ML estimates for known or invented materials (not first-principles results).

[ML-r2SCAN] V8WMo4 (P2/m): states at Fermi level with spin-orbit coupling = 0.99 per eV per atom
[ML-r2SCAN and r2SCAN+rVV10] HgAg2SiOSe3 (#8): electronic polarisability = 29.5 Å³ per formula unit
[ML-r2SCAN+rVV10 shifted to the HSE06 gap] C10H14B2Cl4N2O4Pt (P-1): direct absorption at 589 nm = 0.0 per μm
[ML-r2SCAN with HSE06 band edges] CdSe (000-1)/IrSn2 interface (remark: this method failed a lab check): hole barrier = 1.23 eV
[ML-r2SCAN with HSE06 band edges] CdSiAsP (#24), O substituting for As, defect formation energy minimized over growth conditions (remark: further charges may be stable): formation energy with Fermi level at valence band top (charge +1) = 1.35 eV
[ML-r2SCAN] TbCuPb (P63mc): elastic constant (C33) = 117 GPa
[ML-r2SCAN+rVV10 shifted to the HSE06 gap] Bi3Mg3Ac (#148): refractive index at 589 nm (across c) = 4.62
[ML-r2SCAN] BaMg2AgGe (I4mm): elastic constant (C44) = 30.0 GPa